TiO2-La2O3-TeO2-Nb2O5 glass (molar ratio 61.1:15.6:19.2:4.2) by ML-r2SCAN+rVV10 (remark: a learned potential made the glass) -> elastic modulus 87 GPa
Ta96H4 glass (mass density 2.207 g cm⁻³) by ML-r2SCAN+rVV10 (remark: a learned potential made the glass) -> elastic modulus 143 GPa
Se33Ge30Sb23Te14 glass by ML-r2SCAN+rVV10 (remark: a learned potential made the glass) -> elastic modulus 26.4 GPa
Se61Sb34Te5 glass by ML-r2SCAN+rVV10 (remark: a learned potential made the glass) -> elastic modulus 20.0 GPa
SiO2-HfO2-Al2O3 glass (molar ratio 65.9:25.9:8.1) by ML-r2SCAN+rVV10 (remark: a learned potential made the glass) -> elastic modulus 80 GPa
ZrO2-SiO2-MgO glass (molar ratio 67:23:10) by ML-r2SCAN+rVV10 (remark: a learned potential made the glass) -> elastic modulus 120 GPa
Si0.51Zr0.27Mg0.22O1.65N0.09 glass by ML-r2SCAN+rVV10 (remark: a learned potential made the glass) -> elastic modulus 99 GPa
amorphous Mg78Si22 oxynitride with 72% N by ML-r2SCAN+rVV10 (remark: a learned potential made the glass) -> elastic modulus 147 GPa
amorphous Ge76Sn18Ba6 oxide by ML-r2SCAN+rVV10 (remark: a learned potential made the glass) -> elastic modulus 58 GPa
Si0.76Al0.24O0.75N0.75 glass by ML-r2SCAN+rVV10 (remark: a learned potential made the glass) -> elastic modulus 172 GPa
amorphous Sn58In23Al11Zn8 oxide by ML-r2SCAN+rVV10 (remark: a learned potential made the glass) -> elastic modulus 125 GPa
amorphous Mg64N23Si13 at 2.225 g/cm³ by ML-r2SCAN+rVV10 (remark: a learned potential made the glass) -> elastic modulus 84 GPa